ML estimates for possibly hypothetical materials:

We ran ML-r2SCAN on Gd3TcO7 [Cmcm, orthorhombic] and found that its estimated smallest valence-to-conduction band separation at the same k-point is 0.41 eV.
We ran ML-r2SCAN and HSE06 on Sr2Ca4Cu3Si6O21 [Cm, monoclinic] and found that its largest thickness-shear coupling k² is 1.1 %.
We ran ML-r2SCAN+U and HSE06 on TiAs3O9 [Cc] and found that its largest piezoelectric shear constant d is 6.1 pC/N.
When V3Fe5Zn2 [Cmmm] is calculated with ML-r2SCAN, the visible light transmittance of a 10 nm film is 17.3 %.
We ran ML-r2SCAN on CaGa2B2O7 [R32, rhombohedral] and found that its maximum energy harvesting figure of merit is 3.46 GPa.
When gallium monochloride [Cmcm, orthorhombic] is calculated with ML-r2SCAN+rVV10, the characteristic Debye temperature Θ is 201 K.
We ran ML-r2SCAN+rVV10 on Sn2H3CPO3Br2 [P-1, triclinic] and found that its C66 is 9.8 GPa.
We ran ML-r2SCAN+rVV10 on YFe3C [Pm-3m] and found that its electronic density of states at the Fermi level N(E_F) is 0.569 per eV per atom.